ML estimates (not simulated directly):

a-GeAsTe (atomic ratio Ge:As:Te = 41:15:44) | ML-r2SCAN+rVV10 (remark: a learned potential made the glass) | mass density ρ<sub>m</sub> 5.38 g/cm^3
barium selenide(100) [Fm-3m], from the bulk band edges | ML-r2SCAN+rVV10 | VBM depth below vacuum 4.63 eV
zinc platinum oxide (Zn<sub>2</sub>PtO<sub>4</sub>) [Imma], Pt-on-Zn antisite defect, defect formation energy minimized over growth conditions | ML-r2SCAN with HSE06 band edges (remark: further charges may be stable) | defect formation enthalpy with the Fermi energy at midgap 1.07 eV
Ca5Ge3 on Si(110), with segregated Ga | ML-r2SCAN meta-GGA | interfacial energy per unit area (γ<sub>int</sub>) 0.38 J/m2